Estimated by a model fitted to DFT

{"compound": "4H-silicon carbide", "space_group": "P6₃mc", "system": "interstitial oxygen atom neighboring substitutional aluminum on the carbon site", "method": "estimated hybrid DFT (HSE06)", "binding energy (positive if they attract) (between neutral defects) [eV]": 1.35}
{"compound": "cubic boron arsenide", "space_group": "F-43m", "system": "substitutional tellurium on the arsenic site neighboring substitutional hafnium on the boron site", "method": "ML-estimated hybrid DFT (HSE06)", "binding energy (positive if they attract) (Fermi level at the valence band's top) [eV]": -0.59}